ML-r2SCAN with HSE06 band edges gives Zr replacing Sc in AgScSe2 (P-3m1) (in the growth environment that most promotes this defect) (remark: further charges may be stable) a formation energy with the Fermi level at midgap of 0.5 eV.